Sr-Mg-Pd compound SrMg2Pd2 (space group I4/mmm) by ML-DFT-r2SCAN → mean interband ε2 from 800 to 2500 nm 31.9
NdI2F (space group R3m) by ML-DFT-r2SCAN (remark: 4f levels left out) → r2SCAN gap without the coupling 2.96 eV
C7H15LiO7Te (space group P2_1) by ML-r2SCAN+rVV10 → distance to the next conduction band 0.02 eV
Sr2Pt2Al (space group P21/c) by ML-DFT-r2SCAN → elastic constant (C66) 30.9 GPa
Ge3Te4SeO6 (space group P-1) by ML-DFT-r2SCAN → r2SCAN gap without the coupling 0.48 eV
BaAu2GeSe4 (space group C2221) by ML-DFT-HSE06 → estimated band gap with spin-orbit coupling 1.10 eV
Mo2SrTeO9 (space group P2_1) by ML-DFT-r2SCAN → estimated least direct gap slope with log volume 1.59 eV
Lu-Ni-Sn compound LuNiSn (space group F-43m) by ML-DFT-r2SCAN → volume 20.4 Å³/atom
C7H15NaO7Nb (space group P2_1) by ML-r2SCAN+rVV10 → elastic constant (C33) 28 GPa
Ge5Se6 (space group C2/m) by ML-DFT-r2SCAN → Young's modulus 56 GPa
K4Al3Si3O12Cl (space group P-43n) by ML-DFT-r2SCAN → largest longitudinal g 20 mV m/N
Co5Sb (space group P-62m) by ML-DFT-r2SCAN → resistivity times mean free path along best axis 8.3 ×10⁻¹⁶ Ω m²
Ag5Mg6YLa3Ge7 (space group P-4m2) by ML-DFT-r2SCAN → least unscreened plasma energy over polarisations 1.22 eV
sodium yttrium manganese sulfide Na4Y3MnS8 (space group R-3m) by ML-DFT-r2SCAN → Debye temperature 358 K
gadolinium molybdenum oxide Gd2Mo4O15 (space group P2_1/c) by ML-DFT-r2SCAN → highest phonon frequency 1008 cm-1
barium titanium gallium nitride Ba3Ti2Ga3N4 (space group R3m) by ML-vdW-DF3-opt2 → states at Fermi level 0.318 per eV per atom